Machine-learning estimates for materials that may not exist

We ran ML-r2SCAN+U on the (100) surface of K2VO(P2O7) (P21/c) (from the bulk band edges) and found that its VBM depth below vacuum is 5.90 eV.

We ran ML-HSE06 hybrid DFT on a (100) slab of orthorhombic AsAlSe<sub>3</sub> (#62) (from the bulk band edges) and found that its VBM depth below vacuum is 5.78 eV.

When the (001) surface of Ba2LaSbPb6O14 (C2/m) (from the bulk band edges) is calculated with ML-r2SCAN meta-GGA, the VBM depth below vacuum is 4.52 eV.

When a (201) slab of monoclinic K<sub>2</sub>Sc<sub>2</sub>PaS<sub>6</sub> (#12) (from the bulk band edges) is calculated with ML-r2SCAN+rVV10, the VBM depth below vacuum is 3.26 eV.

We ran ML-HSE06 hybrid DFT on a (010) slab of monoclinic C<sub>10</sub>H<sub>12</sub>CuF<sub>4</sub>O<sub>4</sub> (#14) (from the bulk band edges) and found that its VBM depth below vacuum is 6.91 eV.

When a (10-1) slab of monoclinic NaAc<sub>4</sub>AuO<sub>8</sub> (#12) (from the bulk band edges) is calculated with ML-r2SCAN meta-GGA, the VBM depth below vacuum is 4.63 eV.

We ran ML-HSE06 hybrid DFT on a (011) slab of monoclinic Sr<sub>3</sub>Sb<sub>2</sub>O<sub>8</sub> (#15) (from the bulk band edges) and found that its VBM depth below vacuum is 6.26 eV.

We ran ML-r2SCAN meta-GGA on the (001) surface of CuZn2SbSe4 (I-42m) (from the bulk band edges) and found that its VBM depth below vacuum is 4.84 eV.

We ran ML-HSE06 hybrid DFT on the (100) surface of TiTaF7 (P21) (from the bulk band edges) and found that its VBM depth below vacuum is 5.86 eV.

When a (001) slab of orthorhombic YAg<sub>3</sub>PdO<sub>4</sub> (#62) (from the bulk band edges) is calculated with ML-r2SCAN meta-GGA, the VBM depth below vacuum is 5.05 eV.

We ran ML-HSE06 hybrid DFT on a (110) slab of orthorhombic MgHgTe<sub>2</sub> (#31) (from the bulk band edges) and found that its VBM depth below vacuum is 5.70 eV.

We ran ML-HSE06 hybrid DFT on a (10-1) slab of monoclinic Ca<sub>2</sub>GaFeO<sub>6</sub> (#14) (from the bulk band edges) and found that its VBM depth below vacuum is 7.21 eV.

We ran ML-r2SCAN+rVV10 on a (101) slab of orthorhombic BiSeAt (#62) (from the bulk band edges) and found that its VBM depth below vacuum is 5.85 eV.

We ran ML-r2SCAN+rVV10 on a (021) slab of orthorhombic NaTmCdTe<sub>3</sub> (#63) (from the bulk band edges) (remark: 4f levels left out) and found that its VBM depth below vacuum is 4.95 eV.

We ran ML-r2SCAN+rVV10 on the AgBe2AlO4 (101) surface (I-42m) (from the bulk band edges) and found that its VBM depth below vacuum is 5.67 eV.

When a (201) slab of monoclinic K<sub>3</sub>Co<sub>2</sub>F<sub>7</sub> (#5) (from the bulk band edges) is calculated with ML-r2SCAN+U, the VBM depth below vacuum is 5.24 eV.

We ran ML-r2SCAN+rVV10 on a (0001) slab of trigonal Np<sub>2</sub>H<sub>2</sub>SeS (#164) (from the bulk band edges) and found that its VBM depth below vacuum is 4.95 eV.

We ran ML-r2SCAN meta-GGA on a (110) slab of orthorhombic CsRbP<sub>2</sub>S<sub>6</sub> (#59) (from the bulk band edges) and found that its VBM depth below vacuum is 5.37 eV.

We ran ML-HSE06 hybrid DFT on a (010) slab of triclinic CuMn<sub>2</sub>(PO<sub>4</sub>)<sub>2</sub> (#2) (from the bulk band edges) and found that its VBM depth below vacuum is 7.37 eV.

When the (010) surface of La2HgTiO6 (P21/c) (from the bulk band edges) is calculated with ML-r2SCAN meta-GGA, the VBM depth below vacuum is 5.77 eV.

When a (113) slab of orthorhombic K<sub>2</sub>AgBi (#63) (from the bulk band edges) is calculated with ML-r2SCAN+rVV10, the VBM depth below vacuum is 3.08 eV.

When a (20-1) slab of monoclinic MgFeGa<sub>4</sub>O<sub>8</sub> (#8) (from the bulk band edges) is calculated with ML-r2SCAN+U, the VBM depth below vacuum is 4.93 eV.

We ran ML-HSE06 hybrid DFT on a (210) slab of orthorhombic BaNd<sub>2</sub>S<sub>4</sub> (#62) (from the bulk band edges) (remark: 4f levels left out) and found that its VBM depth below vacuum is 5.75 eV.

When a (10-1) slab of monoclinic Na<sub>2</sub>ScCrS<sub>4</sub> (#10) (from the bulk band edges) is calculated with ML-HSE06 hybrid DFT, the VBM depth below vacuum is 5.58 eV.

When a (40-1) slab of monoclinic CsSr<sub>4</sub>YAs<sub>4</sub> (#12) (from the bulk band edges) is calculated with ML-r2SCAN meta-GGA, the VBM depth below vacuum is 2.79 eV.

When a (110) slab of orthorhombic CsFe<sub>2</sub>Te<sub>3</sub> (#63) (from the bulk band edges) is calculated with ML-r2SCAN+rVV10, the VBM depth below vacuum is 4.29 eV.

When a (102) slab of tetragonal HoMnBi<sub>2</sub>IO<sub>5</sub> (#123) (from the bulk band edges) is calculated with ML-HSE06 hybrid DFT (remark: 4f levels left out), the VBM depth below vacuum is 5.00 eV.

When the (110) surface of Ca2MgSbAs (Cmc21) (from the bulk band edges) is calculated with ML-HSE06 hybrid DFT, the VBM depth below vacuum is 3.50 eV.

We ran ML-r2SCAN+U on a (110) slab of cubic Ba<sub>2</sub>CoCrO<sub>6</sub> (#225) (from the bulk band edges) and found that its VBM depth below vacuum is 5.57 eV.

When a (001) slab of orthorhombic BaMgSi (#62) (from the bulk band edges) is calculated with ML-r2SCAN meta-GGA, the VBM depth below vacuum is 1.78 eV.

We ran ML-HSE06 hybrid DFT on the (010) surface of Ba4Lu6O13 (Iba2) (from the bulk band edges) and found that its VBM depth below vacuum is 5.44 eV.

We ran ML-HSE06 hybrid DFT on a (10-1) slab of monoclinic BaVF<sub>7</sub> (#11) (from the bulk band edges) and found that its VBM depth below vacuum is 10.72 eV.